Surrogate-model predictions

ML-predicted r2SCAN+rVV10 predicts that the Pt(001)/LiTaO3(11−20) (lithium niobate structure) interface (remark: this method failed a lab check: a work of adhesion's change between two substrates) has a W_sep of 1.22 J m-2.

ML-predicted r2SCAN+rVV10 predicts that a hexagonal TaS2(0001)/hexagonal NiSb(10-10) stack has a W_sep of 0.57 J m-2.

ML-predicted r2SCAN+rVV10 predicts that a Pu2C3-type Y2C3(110)/body-centered cubic Nb(100) stack has a W_sep of 3.66 J m-2.

ML-predicted r2SCAN+rVV10 predicts that a cubic LaMg(100)/cubic LuMg(110) stack has a W_sep of 1.59 J m-2.

ML-predicted r2SCAN+rVV10 gives a hexagonal Dy(10-10)/cubic LaCd(110) stack a W_sep of 1.82 J m-2.

ML-predicted r2SCAN+rVV10 predicts that an orthorhombic NiGe(101)/rhombohedral CuRhO2(10-14) stack (remark: this method failed a lab check: work of separation) has a W_sep of 2.35 J m-2.

ML-predicted r2SCAN+rVV10 gives a rhombohedral Bi4Se3(0001)/hexagonal V2AlC(0001) stack a W_sep of 2.66 J m-2.

ML-predicted r2SCAN+rVV10 predicts that a rhombohedral HgIn(01-12)/rhombohedral Cs2O(0001) stack (remark: this method failed a lab check: work of separation) has a W_sep of 0.49 J m-2.

ML-predicted r2SCAN+rVV10 gives an orthorhombic Ca3SiO(100)/cubic BP(110) stack a W_sep of 1.35 J m-2.

ML-predicted r2SCAN+rVV10 gives a tetragonal MgSiAs2(101)/tetragonal AlInAs2(100) [zincblende (110)] stack a W_sep of 0.98 J m-2.

ML-predicted r2SCAN+rVV10 predicts that Cmcm ScGe(010) on P63/mmc Ti(10-11) has a W_sep of 2.93 J m-2.

ML-predicted r2SCAN+rVV10 gives I41/amd YPO4(110) on Pnma Mg2SiO4(100) a W_sep of 0.88 J m-2.

ML-predicted r2SCAN+rVV10 predicts that the Y(0001)/ZrSiO4(101) (zircon structure) interface (remark: this method failed a lab check: a work of adhesion's change between two substrates) has a W_sep of 2.2 J m-2.

ML-predicted r2SCAN+rVV10 gives the Sc(0001)/CdF2(111) (fluorite structure) interface (remark: this method failed a lab check: a work of adhesion's change between two substrates) a W_sep of 3.75 J m-2.

ML-predicted r2SCAN+rVV10 predicts that a cubic AuZn(100)/cubic HfRu(110) stack has a W_sep of 3.44 J m-2.

ML-predicted r2SCAN+rVV10 gives a cubic CaSe(100)/ReO3-type ScF3(100) stack a W_sep of 0.43 J m-2.

ML-predicted r2SCAN+rVV10 gives Fm-3m YB12(111) on P-31c Ti6O(10-10) a W_sep of 6.79 J m-2.

ML-predicted r2SCAN+rVV10 predicts that a L12 Ni3Si(100)/cubic PbSe(100) stack (remark: this method failed a lab check: work of separation) has a W_sep of 2.19 J m-2.

ML-predicted r2SCAN+rVV10 predicts that the Os(0001)/Ru-terminated RuSi(111) (caesium chloride structure) interface (remark: this method has passed no lab check, and failed one on pairs that react) has a W_sep of 4.3 J m-2.

ML-predicted r2SCAN+rVV10 gives Pmmn CrSBr(001) on P-1 Te3SeO8(001) a W_sep of 0.19 J m-2.

ML-predicted r2SCAN+rVV10 predicts that the Na(110)/SrMoO4(112) (scheelite structure) interface (remark: this method failed a lab check: a work of adhesion's change between two substrates) has a W_sep of 0.66 J m-2.

ML-predicted r2SCAN+rVV10 predicts that Fd-3m TiW(111) [bcc (111)] on P63mc Ru7B3(10-10) has a W_sep of 5.88 J m-2.

ML-predicted r2SCAN+rVV10 gives a cubic MgAl2O4(111)/orthorhombic LaBO3(011) stack a W_sep of 2.8 J m-2.

ML-predicted r2SCAN+rVV10 gives an A15 Nb3Au(100)/orthorhombic CrB(010) stack a W_sep of 4.66 J m-2.

ML-predicted r2SCAN+rVV10 predicts that Fm-3m HoAs(100) on F-43m NbFeSb(100) (remark: this method failed a lab check: work of separation) has a W_sep of 2.17 J m-2.

ML-predicted r2SCAN+rVV10 gives I4/mcm Pt3Ge(112) on Im-3m Mo(100) a W_sep of 4.66 J m-2.

ML-predicted r2SCAN+rVV10 gives a hexagonal AuSn(0001)/rhombohedral La2GeI2(0001) stack (remark: this method failed a lab check: work of separation) a W_sep of 0.33 J m-2.

ML-predicted r2SCAN+rVV10 gives a hexagonal NbB2(10-11)/rhombohedral NdAlO3(11-20) stack (remark: this method failed a lab check: work of separation) a W_sep of 1.51 J m-2.

ML-predicted r2SCAN+rVV10 predicts that P63/mmc Mo2GaC(10-10) on F-43m CdTe(110) (remark: this method failed a lab check: work of separation) has a W_sep of 0.72 J m-2.

ML-predicted r2SCAN+rVV10 predicts that a face-centered cubic Pd(100)/trigonal Ti6O(0001) stack has a W_sep of 5.7 J m-2.

ML-predicted r2SCAN+rVV10 predicts that a tetragonal FePd(101)/CuAu-I-type MnPt(101) stack has a W_sep of 3.73 J m-2.

ML-predicted r2SCAN+rVV10 gives an orthorhombic ScSi(010)/tetragonal Sr2ZnN2(001) stack (remark: this method failed a lab check: work of separation) a W_sep of 2.61 J m-2.